{"compound": "Bi3Ni2Cu4O12", "space_group": "Pnnm", "method": "ML-HSE06", "estimated E_gap [eV]": 0.3}